Machine-learning estimates, not calculations

monoclinic HfO2 (P21/c), Mg on Hf's site next to P on O's site
functional: estimated DFT-HSE06
E$_b$ for Mg$_{Hf}$[2−] + P$_{O}$[1−] → (Mg$_{Hf}$-P$_{O}$)[3−] (energy released on pairing): -0.28 eV

MgO (Fm-3m), Ni on Mg's site next to interstitial F
functional: surrogate DFT-HSE06
E$_b$ for Ni$_{Mg}$[1+] + F$_{i}$[1−] → (Ni$_{Mg}$-F$_{i}$)[0] (energy released on pairing): 0.88 eV

wurtzite GaN, Fe incorporated on the Ga sublattice next to La incorporated on the Ga sublattice
functional: surrogate DFT-HSE06
E$_b$ for Fe$_{Ga}$[0] + La$_{Ga}$[1+] → (Fe$_{Ga}$-La$_{Ga}$)[1+] (energy released on pairing): 0.44 eV

c-BAs, B monovacancy next to interstitial K
functional: ML-DFT-HSE06
E$_b$ for V$_{B}$[2−] + K$_{i}$[1+] → (V$_{B}$-K$_{i}$)[1−] (energy released on pairing): 2.02 eV

4H-SiC (P6$_3$mc, hexagonal), B incorporated on the Si sublattice next to Sb incorporated on the C sublattice
functional: ML-DFT-HSE06
E$_b$ for n-type limit, E$_F$ = E$_c$ (energy released on pairing): 1.88 eV

zinc-blende CdTe (F$\bar{4}$3m, cubic), Be incorporated on the Cd sublattice next to Ga incorporated on the Te sublattice
functional: surrogate DFT-HSE06
E$_b$ for n-type limit, E$_F$ = E$_c$ (energy released on pairing): 0.1 eV

CaF$_2$ (Fm$\bar{3}$m, cubic), Sc incorporated on the Ca sublattice next to Se incorporated on the F sublattice
functional: ML-predicted DFT-HSE06
E$_b$ for Sc$_{Ca}$[0] + Se$_{F}$[1−] → (Sc$_{Ca}$-Se$_{F}$)[1−] (energy released on pairing): 0.72 eV

anatase (TiO$_2$), Ge incorporated on the Ti sublattice next to Na incorporated on the Ti sublattice
functional: surrogate DFT-HSE06
E$_b$ for Ge$_{Ti}$[0] + Na$_{Ti}$[3−] → (Ge$_{Ti}$-Na$_{Ti}$)[3−] (energy released on pairing): 0.12 eV